ML-r2SCAN shifted to the HSE06 gap gives rubidium hafnium fluoride (RbHfF₅) [C2/c] a Abbe number of 92.
ML-r2SCAN+U shifted to the HSE06 gap predicts that strontium copper iron fluoride (SrCuFeF₇) [Cc] has a Abbe number of 54.0.
ML-r2SCAN shifted to the HSE06 gap gives cesium rubidium tin oxide (Cs₃RbSnO₄) [P2₁/c] a Abbe number of 30.2.
ML-r2SCAN shifted to the HSE06 gap predicts that cobalt palladium platinum fluoride (CoPdPtF₆) [P3̄1c] has a Abbe number of 9.7.
ML-r2SCAN+U shifted to the HSE06 gap gives lead nickel fluoride (Pb₂NiF₆) [P3̄m1] a Abbe number of 42.0.
ML-r2SCAN shifted to the HSE06 gap gives Be₃TeO₆ [R3] a Abbe number of 56.0.
ML-r2SCAN+rVV10 shifted to the HSE06 gap predicts that C₁₁H₁₄O₅ [Pmn2₁] has a Abbe number of 35.8.
ML-r2SCAN+U+rVV10 shifted to the HSE06 gap gives KNb3Tl2V3Cl19 [C2/c] a Abbe number of 10.3.
ML-r2SCAN shifted to the HSE06 gap gives BaZnSiSO3 [Pna21] a Abbe number of 39.6.
ML-r2SCAN shifted to the HSE06 gap gives scheelite-type DyVO₄ a Abbe number of 24.4.
ML-r2SCAN shifted to the HSE06 gap gives NaTbHf₂SiO₈ [Pnma] a Abbe number of 52.5.
ML-r2SCAN shifted to the HSE06 gap predicts that K₂Ag₂IBrCl₂ [Amm2] has a Abbe number of 22.6.
ML-r2SCAN+U shifted to the HSE06 gap gives BaCuYF7 [Cc] a Abbe number of 93.
ML-r2SCAN shifted to the HSE06 gap predicts that YAgGeS₄ [P2₁/m] has a Abbe number of 12.8.
ML-r2SCAN+U shifted to the HSE06 gap predicts that potassium manganese vanadium oxide (K₂MnV₅O₁₁) [P4₂/mnm] has a Abbe number of 8.8.
ML-r2SCAN shifted to the HSE06 gap gives lithium calcium tungsten oxide (Li₂CaW₂O₈) [P1̄] a Abbe number of 33.8.